Estimated by a model fitted to DFT

crystal; symmetry; case; theory; result
monoclinic HfO2; P21/c; interstitial copper complexed with substitutional lithium on the hafnium site; estimated HSE06 hybrid DFT; binding energy (positive if they attract) (Li_Hf(-2) + Cu_i(+2) → Li_Hf–Cu_i(0)) 2.95 eV
diamond cubic Si; Fd-3m; interstitial oxygen complexed with interstitial chlorine; ML-HSE06 hybrid DFT; binding energy (positive if they attract) (Cl_i(+1) + O_i(0) → Cl_i–O_i(+1)) 0.72 eV
4H-SiC; P63mc; interstitial lithium complexed with substitutional gold on the carbon site; estimated HSE06 hybrid DFT; binding energy (positive if they attract) (Au_C(-1) + Li_i(+1) → Au_C–Li_i(0)) 1.45 eV
wurtzite GaN; P63mc; substitutional zirconium on the gallium site complexed with substitutional barium on the gallium site; ML-estimated HSE06 hybrid DFT; binding energy (positive if they attract) (Ba_Ga(-1) + Zr_Ga(+1) → Ba_Ga–Zr_Ga(0)) 0.58 eV